Crystal & Theory & Remark & E-modulus [GPa] \\
\hline
Ca54Cu36Ti10 glass & ML-DFT-r2SCAN & a learned potential made the glass; the modulus is about 15% above a fully relaxed glass's & 27 \\
amorphous Te40Se35Ge25 & ML-r2SCAN+rVV10 & a learned potential made the glass & 17 \\